These calculated values have been blurred a little, so none is exact

monoclinic HfO2 (No. 14), N interstitial paired with the N interstitial | approximate HSE06 (remark: N_i–N_i(+6) may not be converged; N_i can rearrange into a lower defect) | complex binding energy (positive means attraction) for (N_i-N_i)⁺⁶ formed from N_i⁺³ + N_i⁺³ -1.04 eV
ordered Hf0.5Zr0.5O2 (No. 7), N on the O site paired with Ta on the Hf site, compositionally ordered alloy | approximate HSE06 | complex binding energy (positive means attraction) for E_F at midgap 0.65 eV
monoclinic ZrO2, C on the O site paired with Ti on the Zr site | approximate HSE06 (remark: some electrons of C_O–Ti_Zr(-3) may be the host's own) | complex binding energy (positive means attraction) for (C_O-Ti_Zr)⁻³ formed from C_O⁻² + Ti_Zr⁻¹ -0.36 eV
beta-Ga2O3 (C2/m), Be on Ga's site next to Mg on Ga's site | approximate HSE06 (remark: the host may rearrange around Be_Ga–Mg_Ga(+1)) | complex binding energy (positive means attraction) for (Be_Ga-Mg_Ga)⁺¹ formed from Be_Ga⁺¹ + Mg_Ga⁰ 1.14 eV
wurtzite GaN (No. 186), F on the N site paired with Mn on the Ga site | approximate HSE06 | complex binding energy (positive means attraction) for neutral defects 2.32 eV